Rough figures, taken from calculations and perturbed at random

[approximate HSE06] monoclinic HfO2, N on O's site next to Ti on Hf's site (remark: the host may rearrange around N_O–Ti_Hf(+5); N_O(+5) may not be converged): pair binding energy at total charge +5 = 0.87 eV
[approximate HSE06] wurtzite AlN, missing Al atom beside a B atom occupying an Al site (remark: B_Al–v_Al can rearrange into a lower defect; v_Al can rearrange into a lower defect): complex binding energy, B_Al(0) + v_Al(0) → B_Al–v_Al(0) = 0.67 eV
[approximate HSE06] 4H-SiC, one B atom in place of a host C atom and one Si atom in place of a host C atom side by side: ε(0/-1) referenced to the valence band edge = 1.48 eV